Estimated by a model fitted to DFT

According to ML-predicted HSE06, a single In atom replacing Sr directly beside the V_Ti defect in tetragonal SrTiO3 has a fixed-charge binding energy for In_Sr(+1) + v_Ti(0) → In_Sr–v_Ti(+1) of 0.16 eV.
At the ML-predicted HSE06 level, F at an interstitial site and one Ge atom in place of a host Zn atom side by side in wurtzite ZnO shows a defect-pair binding energy for Ge_Zn(+2) + F_i(-1) → Ge_Zn–F_i(+1) of 1.1 eV.
According to ML-estimated HSE06, the 1NN complex of the B_C substitutional defect with Ru occupying one C site in diamond (C) has a binding energy (positive if they attract) (between neutral defects) of 4.77 eV.
At the surrogate HSE06 level, one Si atom in place of a host B atom adjacent to interstitial Fe in bulk hexagonal BN shows a binding energy (positive if they attract) (Si_B(0) + Fe_i(+1) → Si_B–Fe_i(+1)) of 0.99 eV.
At the surrogate HSE06 level, one Se atom in place of a host O atom and Ga at a site normally held by Mg side by side in MgO (Fm-3m) shows a reaction energy gain for Ga_Mg(+1) + Se_O(+1) → Ga_Mg–Se_O(+2) of -0.17 eV.
According to ML-estimated HSE06, a complex of Sn occupying one Al site and a single Mn interstitial at nearest-neighbour separation in wurtzite AlN has a reaction energy gain for Sn_Al(-1) + Mn_i(-1) → Sn_Al–Mn_i(-2) of 0.8 eV.
According to estimated HSE06, a nearest-neighbor pair of a chromium atom at an interstitial site and tellurium replacing a silicon atom in silicon has a pair binding energy for a Fermi level at the valence band's top of -0.56 eV.
At the ML-predicted HSE06 level, the first-neighbour pair formed by Na at a site normally held by Ga and Re substituting for Ga in hexagonal GaN shows a fixed-charge binding energy for Na_Ga(-1) + Re_Ga(+2) → Na_Ga–Re_Ga(+1) of 2.33 eV.